Estimates for ideal, clean interfaces

When the rhombohedral Bi2Se3 (0001)/cubic InAs (111)A interface is calculated with ML-r2SCAN+rVV10, the work of separation is 0.58 J/m². When In (101) on top of MgF2 (100) is calculated with ML-r2SCAN+rVV10 (remark: this method failed a lab check: a work of adhesion's change between two substrates), the work of separation is 0.26 J/m². When Cu (111) on top of AlF3 (11−20) is calculated with ML-r2SCAN+rVV10 (remark: this method failed a lab check: a work of adhesion's change between two substrates), the work of separation is 0.32 J/m². We ran ML-r2SCAN+rVV10 on P63/mmc Cd(10-10) on P63/mmc Ti(0001) and found that its work of separation is 2.75 J/m². We ran ML-r2SCAN+rVV10 on CuZn(110) on PdSi(011) (MnP structure) (remark: this method has passed no lab check, and failed one on pairs that react) and found that its work of separation is 2.32 J/m². When the cubic SrTl (110)/cubic ScAl3 (111) interface is calculated with ML-r2SCAN+rVV10, the work of separation is 1.54 J/m². We ran ML-r2SCAN+rVV10 on the tetragonal FePt (101)/Heusler Co2FeSi (110) interface and found that its work of separation is 4.29 J/m². When Fm-3m TbTe(100) on Pm-3m TbHg(100) is calculated with ML-r2SCAN+rVV10, the work of separation is 1.54 J/m². We ran ML-r2SCAN+rVV10 on the cubic ScPt3 (110)/orthorhombic Nb2B3 (010) interface and found that its work of separation is 4.73 J/m². We ran ML-r2SCAN+rVV10 on the monoclinic LaTaO4 (100)/α-SrTa2O6 (100) interface and found that its work of separation is 1.37 J/m². When P63/mmc NiSb(0001) on Fm-3m Co2MnAl(111) is calculated with ML-r2SCAN+rVV10, the work of separation is 4.8 J/m². When the hcp Os (10-11)/hexagonal Ru (0001) interface is calculated with ML-r2SCAN+rVV10, the work of separation is 6.25 J/m². When the cubic RuGe (100)/cubic PbSe (100) interface is calculated with ML-r2SCAN+rVV10, the work of separation is 1.18 J/m². We ran ML-r2SCAN+rVV10 on P63/mmc Ti2GaN(0001) on Fd-3m ZrW2(111) and found that its work of separation is 5.82 J/m². When Pb (111) on top of β-gallia-type Al2O3 (100) is calculated with ML-r2SCAN+rVV10 (remark: this method failed a lab check: a work of adhesion's change between two substrates), the work of separation is 0.4 J/m². When P42/mnm MoO2(100) on Fm-3m Pd(110) is calculated with ML-r2SCAN+rVV10, the work of separation is 1.68 J/m². When P4/mmm MnIr(110) on Fd-3m YNi2(110) is calculated with ML-r2SCAN+rVV10, the work of separation is 3.99 J/m². When the cubic RuGe (100)/layered antiperovskite Na4OI2 (001) interface is calculated with ML-r2SCAN+rVV10, the work of separation is 0.84 J/m². We ran ML-r2SCAN+rVV10 on Pb (111) on top of rutile-type TiO2 (101) (remark: this method failed a lab check: a work of adhesion's change between two substrates) and found that its work of separation is 0.47 J/m². When Fm-3m Yb(111) on I4/mcm Ta2Si(101) is calculated with ML-r2SCAN+rVV10, the work of separation is 2.31 J/m². When P4/mmm PdHg(110) on I4/m Nb5Te4(110) is calculated with ML-r2SCAN+rVV10, the work of separation is 1.01 J/m². When the cubic KNiF3 (100)/cubic NaCl (110) interface is calculated with ML-r2SCAN+rVV10, the work of separation is 0.64 J/m². We ran ML-r2SCAN+rVV10 on the orthorhombic Pt2Ge3 (100)/hexagonal YB2 (10-10) interface and found that its work of separation is 3.54 J/m². We ran ML-r2SCAN+rVV10 on the tetragonal Nb3Si (100)/B2 YAg (110) interface and found that its work of separation is 2.79 J/m². When Pm-3m BaNbO3(110) on P63/mmc Zn(0001) is calculated with ML-r2SCAN+rVV10, the work of separation is 0.74 J/m². When CuZn(110) on KTaO3(110) (cubic perovskite structure) is calculated with ML-r2SCAN+rVV10 (remark: this method failed a lab check: a work of adhesion's change between two substrates), the work of separation is 0.71 J/m². We ran ML-r2SCAN+rVV10 on the MAX-phase Ti2AlN (0001)/monoclinic Ga4GeO8 (001) interface (remark: this method failed a lab check: work of separation) and found that its work of separation is 4.2 J/m². When the tetragonal Hf3Ge2 (110)/orthorhombic Sc2Te3 (001) interface is calculated with ML-r2SCAN+rVV10 (remark: this method failed a lab check: work of separation), the work of separation is 1.46 J/m². We ran ML-r2SCAN+rVV10 on the cubic ZrN (100)/orthorhombic Co2Si (100) interface and found that its work of separation is 4.14 J/m². We ran ML-r2SCAN+rVV10 on the perovskite SrBiO3 (10-1)/half-Heusler LiAlSi (110) interface and found that its work of separation is 3.18 J/m². When Fd-3m ZrMo2(100) on P42/nmc HfO2(001) is calculated with ML-r2SCAN+rVV10 (remark: this method failed a lab check: work of separation), the work of separation is 1.95 J/m². We ran ML-r2SCAN+rVV10 on the hexagonal Hf5Si3 (10-10)/monoclinic Pd7Se2 (001) interface and found that its work of separation is 4.28 J/m².